ML-r2SCAN gives Ge4PtRh2(112) (C2/m) a surface energy of 1.21 J/m^2. an ML model of a dielectric-dependent hybrid with spin–orbit coupling predicts that the junction between PbZr0.25Sn0.75O3 and PbSnO3 on BaZrO3(001) (remark: this method failed a lab check) has a valence-band offset (PbZr0.25Sn0.75O3 minus PbSnO3) of 0.05 eV. ML-HSE06 predicts that a gallium-for-germanium substitution in potassium hexafluorogermanate (K2GeF6) (P-3m1) (remark: further charges may be stable) has a charge-state transition level (0/-1) referenced to the VBM of 1.96 eV. ML-r2SCAN+rVV10 with HSE06 band edges gives the cubic LaZn (100)/monoclinic Ga4GeO8 (20-1) interface (remark: this method failed a lab check) an n-type Schottky barrier height of 0.20 eV. ML-HSE06 with spin–orbit coupling predicts that In0.375Al0.625P0.9375Sb0.0625/In0.5Ga0.5P on In0.045Ga0.955As(001) (remark: this method failed a lab check) has a valence-band offset (In0.375Al0.625P0.9375Sb0.0625 minus In0.5Ga0.5P) of -0.06 eV. ML-r2SCAN predicts that Cr2GdNaO8(101) (I-4m2) (from the bulk band edges) has an ionization potential (IP) of 6.70 eV. ML-HSE06 predicts that Fe4Ni3S24V6 (P2_1) has an electronic dielectric constant of 10.3. ML-r2SCAN predicts that Al2CrMnRh4 (P4/mmm) has a predicted bandgap energy of 0.00 eV. ML-r2SCAN gives BaC3Cu2Y2 (I4/mmm) a bulk modulus K of 81 GPa. an ML model of a dielectric-dependent hybrid with spin–orbit coupling gives β-Al1.5In0.5O3/β-Al0.5Ga1.5O3 on β-Al0.25In0.5Ga1.25O3(010) (remark: this method failed a lab check) a valence-band offset (β-Al1.5In0.5O3 minus β-Al0.5Ga1.5O3) of -0.36 eV. ML-r2SCAN predicts that WLu deposited on ZrO2 (remark: a learned potential made the glass) has an unrelaxed W_sep of 4.18 J/m^2. ML-r2SCAN predicts that amorphous Co81Fe14B5 (remark: a learned potential made the glass) has a density of 8.57 g/cm3.